Machine-learning estimates, not calculations

Crystal, Space group, Case, Functional, Result
hexagonal La2O3, P-3m1, C on O's site next to F on O's site, ML-predicted hybrid DFT (HSE06), "complex binding energy (positive = bound) for n-type limit, EF = Ec 0.15 eV"
cubic BAs, -, Li at an interstitial site neighboring an O dopant on an As site (Li_i–O_As), ML-predicted hybrid DFT (HSE06), complex binding energy (positive = bound) for neutral defects 1.94 eV
rhombohedral LaAlO3, #167, Sr dopant on a La site neighboring a P dopant on a La site (Sr_La–P_La), surrogate hybrid DFT (HSE06), "complex binding energy (positive = bound) for p-type limit, EF = Ev 0.35 eV"
AlN, -, Sn dopant on an Al site neighboring a C dopant on a N site (Sn_Al–C_N), ML-predicted hybrid DFT (HSE06), complex binding energy (positive = bound) for neutral defects 4.42 eV
antiferrodistortive SrTiO3, -, Sr-site vacancy neighboring a Ge dopant on a Sr site (V_Sr–Ge_Sr), ML-estimated hybrid DFT (HSE06), complex binding energy (positive = bound) for EF = Ev + Eg/2 0.34 eV
zircon-type ZrSiO4, -, Mn dopant on a Si site neighboring an As dopant on an O site (Mn_Si–As_O), estimated hybrid DFT (HSE06), "complex binding energy (positive = bound) for p-type limit, EF = Ev -0.63 eV"
GaSb, -, Sn dopant on a Ga site neighboring a Si dopant on a Sb site (Sn_Ga–Si_Sb), ML-predicted hybrid DFT (HSE06), complex binding energy (positive = bound) for (Si_Sb–Sn_Ga)^0 formed from Si_Sb^1- + Sn_Ga^1+ 0.38 eV
ordered Hf0.5Zr0.5O2, #7, "Sc dopant on a Hf site neighboring a Fe dopant on a Zr site (Sc_Hf–Fe_Zr), atomically ordered alloy", ML-predicted hybrid DFT (HSE06), complex binding energy (positive = bound) for (Fe_Zr–Sc_Hf)^2+ formed from Fe_Zr^1+ + Sc_Hf^1+ 0.23 eV
beta-Ga2O3, C2/m, Mn on Ga's site next to Mn on Ga's site, ML-estimated hybrid DFT (HSE06), "complex binding energy (positive = bound) for n-type limit, EF = Ec -0.3 eV"
monoclinic HfO2, #14, Na at an interstitial site neighboring a Si dopant on a Hf site (Na_i–Si_Hf), ML-hybrid DFT (HSE06), complex binding energy (positive = bound) for (Si_Hf–Na_i)^1- formed from Si_Hf^2- + Na_i^1+ 1.35 eV
cubic In2O3, -, Fe at an interstitial site neighboring a K dopant on an In site (Fe_i–K_In), estimated hybrid DFT (HSE06), complex binding energy (positive = bound) for (K_In–Fe_i)^0 formed from K_In^2- + Fe_i^2+ 2.11 eV
GaAs, -, F at an interstitial site neighboring a Zn dopant on a Ga site (F_i–Zn_Ga), surrogate hybrid DFT (HSE06), complex binding energy (positive = bound) for (Zn_Ga–F_i)^0 formed from Zn_Ga^1- + F_i^1+ 0.43 eV
zinc-blende GaP, F-43m, Zn on Ga's site next to interstitial Co, surrogate hybrid DFT (HSE06), complex binding energy (positive = bound) for (Zn_Ga–Co_i)^0 formed from Zn_Ga^1- + Co_i^1+ 0.6 eV
GaN, -, Be at an interstitial site neighboring a Zr dopant on a Ga site (Be_i–Zr_Ga), ML-predicted hybrid DFT (HSE06), complex binding energy (positive = bound) for (Zr_Ga–Be_i)^1+ formed from Zr_Ga^1+ + Be_i^2+ + 2 e⁻ -0.08 eV
theta-Al2O3, #12, Na at an interstitial site neighboring K at an interstitial site (Na_i–K_i), surrogate hybrid DFT (HSE06), complex binding energy (positive = bound) for (K_i–Na_i)^2+ formed from K_i^1+ + Na_i^1+ -0.34 eV
diamond cubic Si, Fd-3m, N on Si's site next to interstitial Mn, estimated hybrid DFT (HSE06), "complex binding energy (positive = bound) for p-type limit, EF = Ev 0.99 eV"
InP, -, Nb dopant on an In site neighboring a Be dopant on an In site (Nb_In–Be_In), estimated hybrid DFT (HSE06), complex binding energy (positive = bound) for neutral defects 1.32 eV
3C-SiC, F-43m, N on C's site next to interstitial Fe, ML-estimated hybrid DFT (HSE06), complex binding energy (positive = bound) for (N_C–Fe_i)^2+ formed from N_C^1+ + Fe_i^1+ -0.47 eV
zircon-type HfSiO4, -, Cu dopant on a Si site neighboring an Al dopant on a Si site (Cu_Si–Al_Si), surrogate hybrid DFT (HSE06), complex binding energy (positive = bound) for neutral defects 0.64 eV
ceria (CeO2), -, Cu at an interstitial site neighboring a Ta dopant on a Ce site (Cu_i–Ta_Ce), surrogate hybrid DFT (HSE06), complex binding energy (positive = bound) for (Ta_Ce–Cu_i)^3+ formed from Ta_Ce^1+ + Cu_i^2+ 0.42 eV
β-Si3N4, #176, O at an interstitial site neighboring a Sc dopant on a Si site (O_i–Sc_Si), ML-estimated hybrid DFT (HSE06), complex binding energy (positive = bound) for (Sc_Si–O_i)^0 formed from Sc_Si^0 + O_i^0 1.13 eV
BN, #216, Sn dopant on a B site neighboring an In dopant on a B site (Sn_B–In_B), ML-predicted hybrid DFT (HSE06), "complex binding energy (positive = bound) for p-type limit, EF = Ev -0.72 eV"
Ge, -, substitutional Zn impurity neighboring a substitutional Ga impurity (Zn_Ge–Ga_Ge), ML-hybrid DFT (HSE06), complex binding energy (positive = bound) for neutral defects -0.11 eV
monoclinic ZrO2, P21/c, Be on Zr's site next to Be on Zr's site, ML-estimated hybrid DFT (HSE06), complex binding energy (positive = bound) for EF = Ev + Eg/2 -0.31 eV
MgO, -, Li at an interstitial site neighboring a Cl dopant on an O site (Li_i–Cl_O), surrogate hybrid DFT (HSE06), "complex binding energy (positive = bound) for n-type limit, EF = Ec -0.01 eV"
InGaZnO4, #10, "Co at an interstitial site neighboring a Sn dopant on a Ga site (Co_i–Sn_Ga), atomically ordered alloy", estimated hybrid DFT (HSE06), complex binding energy (positive = bound) for (Sn_Ga–Co_i)^3+ formed from Sn_Ga^1+ + Co_i^2+ -0.97 eV
tungstenite (WS2), #194, Si dopant on a W site neighboring an O dopant on a S site (Si_W–O_S), surrogate hybrid DFT (HSE06), complex binding energy (positive = bound) for neutral defects 0.2 eV
romarchite (SnO), -, Cu at an interstitial site neighboring a C dopant on a Sn site (Cu_i–C_Sn), estimated hybrid DFT (HSE06), complex binding energy (positive = bound) for (C_Sn–Cu_i)^1+ formed from C_Sn^0 + Cu_i^1+ 0.79 eV
wurtzite ZnO, P63mc, Mg on Zn's site next to Mg on Zn's site, ML-predicted hybrid DFT (HSE06), complex binding energy (positive = bound) for (Mg_Zn–Mg_Zn)^0 formed from Mg_Zn^0 + Mg_Zn^0 -0.01 eV
2H-MoS2, -, Li at an interstitial site neighboring a Re dopant on a Mo site (Li_i–Re_Mo), ML-estimated hybrid DFT (HSE06), complex binding energy (positive = bound) for neutral defects -0.05 eV
Si2N2O, Cmc21, Lu on Si's site next to interstitial K, ML-hybrid DFT (HSE06), complex binding energy (positive = bound) for (Lu_Si–K_i)^1+ formed from Lu_Si^0 + K_i^1+ 0.65 eV
alpha-quartz SiO2, P3221, N on O's site next to a vacancy of Si, surrogate hybrid DFT (HSE06), complex binding energy (positive = bound) for (N_O–V_Si)^1+ formed from N_O^1+ + V_Si^0 4.84 eV